Surrogate-model predictions

Formula  Theory  Remark  Result
hexagonal Zr5Si3(10-10)/orthorhombic Bi2TeO6(010) stack  ML-r2SCAN+rVV10  this method failed a lab check: work of separation  separation work 5.5 J/m^2
tetragonal Ti4O5(100)/rhombohedral RbHoS2(11-20) stack  ML-r2SCAN+rVV10  this method failed a lab check: work of separation  separation work 1.3 J/m^2
Sc2Si2O7(110) (thortveitite structure) covered by Ir(001)  ML-r2SCAN+rVV10  this method failed a lab check: a work of adhesion's change between two substrates  ideal work of separation (W_sep) 1.2 J/m^2
HfGeO4(112) (scheelite structure) covered by Ni(111)  ML-r2SCAN+rVV10  this method failed a lab check: a work of adhesion's change between two substrates  ideal work of separation (W_sep) 2 J/m^2
orthorhombic SrZnO2(001)/cubic BP(111)A stack  ML-r2SCAN+rVV10  -  separation work 2.6 J/m^2
cubic LaSn3(100)/cubic HoTl(110) stack  ML-r2SCAN+rVV10  -  separation work 1.7 J/m^2
cubic V3Si(100)/orthorhombic PtO2(010) stack  ML-r2SCAN+rVV10  this method failed a lab check: work of separation  separation work 5.9 J/m^2
Mo5Si3(101) (W5Si3 structure) covered by Au(001)  ML-r2SCAN+rVV10  this method has passed no lab check, and failed one on pairs that react  ideal work of separation (W_sep) 2.9 J/m^2
cubic LaRu2(100)/MgCu2-type YPt2(100) stack  ML-r2SCAN+rVV10  -  separation work 4.1 J/m^2
rhombohedral Y2C(0001)/body-centered cubic W(110) stack  ML-r2SCAN+rVV10  -  separation work 3.2 J/m^2
cubic ScPt3(111)/trigonal GaPO4(0001) stack  ML-r2SCAN+rVV10  this method failed a lab check: work of separation  separation work 2.2 J/m^2
rhombohedral MoB2(10-11)/TiSi2(021) (Cmcm) stack  ML-r2SCAN+rVV10  -  separation work 3.7 J/m^2